Note: every value here is a machine-learned estimate of the named method's result; none was calculated or measured. Some random noise has been added.

Next is a single beryllium atom replacing Si at the IrSi (MnP type)/SiGe(001) interface (remark: an idealized interface), where ML-DFT-r2SCAN puts the segregation energy (energy change on moving the dopant from inside the semiconductor to its most stable interface site) at -1.1 eV.
The ML-DFT-r2SCAN functional places the best-site segregation energy (interface minus semiconductor interior) for substitutional aluminum on the Si site at the Si(001) face beneath a layer of Mo (remark: an idealized interface) at -1.6 eV.
Applied to beryllium substituting for Ge placed at the RhSi (FeSi type)-on-Ge(001) interface (remark: an idealized interface), ML-DFT-r2SCAN gives the minimum segregation energy (interface minus semiconductor interior, at the most favourable site) as about -1.3 eV.
Density functional theory with ML-DFT-r2SCAN puts the dopant segregation energy (best interface site relative to the semiconductor interior, negative if the interface is preferred) for niobium at an interstitial site at the junction of CoSi and Ge(001) (remark: an idealized interface) at about -3.2 eV.
